film of La2Sb on AlN(000-1) by ML-r²SCAN -> energy per unit interface area 1.39 J/m^2
film of ZrCr2 on Cd2SeTe(001) by ML-r²SCAN -> energy per unit interface area 0.02 J/m^2
film of TiSi on c-BN(001) by ML-r²SCAN -> energy per unit interface area 2.81 J/m^2
film of Cr3Ga on AlP(110) by ML-r²SCAN -> energy per unit interface area 1.63 J/m^2
film of ErPt3 on Ge(110) by ML-r²SCAN -> energy per unit interface area 0.17 J/m^2
film of TaRh3 on 6H-SiC(0001) by ML-r²SCAN -> energy per unit interface area 0.93 J/m^2
Pt2Sn3 on β-Ga2O3(001) by ML-r²SCAN -> energy per unit interface area 1.31 J/m^2
film of Hf on O-terminated diamond(111) by ML-r²SCAN -> energy per unit interface area -6.88 J/m^2
ScCu on In2AsP(110) by ML-r²SCAN -> energy per unit interface area -1.35 J/m^2
TaSi2 on InP(001) by ML-r²SCAN -> energy per unit interface area 1.41 J/m^2
film of VSi2 on Ga2AsP(110) by ML-r²SCAN -> energy per unit interface area 1.60 J/m^2
film of RhSi on InAlAs2(001) by ML-r²SCAN -> energy per unit interface area 1.24 J/m^2
film of Ta2Ni on O-terminated diamond(110) by ML-r²SCAN -> energy per unit interface area -2.84 J/m^2
film of TaCo2Ga on GaSb(100) by ML-r²SCAN -> energy per unit interface area 1.59 J/m^2
film of AuZn on Si(111), with P segregation by ML-r²SCAN -> energy per unit interface area 0.49 J/m^2
NiSi on AlGaAs2(110) by ML-r²SCAN -> energy per unit interface area 1.32 J/m^2